compound, symmetry, method, remark, highest Γ-point phonon frequency [cm^-1]
KNaCaLu4O8, "P21/m, No. 11", ML-DFT (r2SCAN), without LO-TO splitting, 600
Y18Mg2Zn5Ag10Au, "R-3, No. 148", ML-DFT (r2SCAN), without LO-TO splitting, 194
Ni3SiO5, "Pnma, No. 62", ML-r2SCAN+U, without LO-TO splitting, 961
SrAlGe5O2N7, P1, ML-DFT (r2SCAN), without LO-TO splitting, 953
RbVCl6, "C2/c, No. 15", ML-r2SCAN+rVV10, without LO-TO splitting, 376
LaV4FeRe2O12, "Cm, No. 8", ML-r2SCAN+U, without LO-TO splitting, 719
MgCdSe2, Cm, ML-r2SCAN+rVV10, without LO-TO splitting, 293
RbErMgSe3, "Cmcm, No. 63", ML-r2SCAN+rVV10, without LO-TO splitting, 328
Ba(BH4)2, "C2221, No. 20", ML-DFT (r2SCAN), without LO-TO splitting, 2513
Cu2MnKSe4, I-4, ML-DFT (r2SCAN), without LO-TO splitting, 266
PtOF2, "C2/m, No. 12", ML-DFT (r2SCAN), without LO-TO splitting, 760
Ca2Th7O16, "P21/m, No. 11", ML-DFT (r2SCAN), without LO-TO splitting, 638
Li3CoFeS4, "Cm, No. 8", ML-DFT (r2SCAN), without LO-TO splitting, 402
BaAu2O4, "C2/m, No. 12", ML-r2SCAN+rVV10, without LO-TO splitting, 649
Ba4Ra4CaNb2O20, "Cc, No. 9", ML-r2SCAN+U+rVV10, without LO-TO splitting, 943
Au2Pd, I4/mmm, ML-DFT (r2SCAN), without LO-TO splitting, 174
Ba4Sr12NiSn3S20, "P-1, No. 2", ML-r2SCANh, without LO-TO splitting, 289
LiLuCu6O8, "Pm-3, No. 200", ML-r2SCAN+U, without LO-TO splitting, 609
Nb2CdSnTeSeO2, "Cc, No. 9", ML-r2SCANh, without LO-TO splitting, 587
K2Pb(OH)6, "R-3, No. 148", ML-r2SCAN0, without LO-TO splitting, 3624
Nb2PdSe6, P21/c, ML-r2SCAN+rVV10, without LO-TO splitting, 295
K3YSe3, P213, ML-r2SCAN+rVV10, without LO-TO splitting, 210
RbPbLaF6, "P3, No. 143", ML-PBE0, without LO-TO splitting, 373
AlTaO4, "C2/m, No. 12", ML-r2SCANh, without LO-TO splitting, 973
CaB2S4, "Cccm, No. 66", ML-DFT (r2SCAN), without LO-TO splitting, 783
RbErHgCl6, "P312, No. 149", ML-r2SCAN+rVV10, without LO-TO splitting, 264
CsLiY2Pb4O12, "P63, No. 173", ML-r2SCAN0, without LO-TO splitting, 644
NH4ZnBAs2O8, "P-1, No. 2", ML-DFT (r2SCAN), without LO-TO splitting, 3704
CdFe2O4, "Fd-3m, No. 227", ML-r2SCAN+U, without LO-TO splitting, 656
Fr4RbAu5, I4/m, ML-r2SCAN+rVV10, without LO-TO splitting, 131
Cs7KNbAgGe3S16, "Fdd2, No. 43", ML-r2SCAN+rVV10, without LO-TO splitting, 484
Cs2AgGaF6, "P63mc, No. 186", ML-DFT (r2SCAN), without LO-TO splitting, 543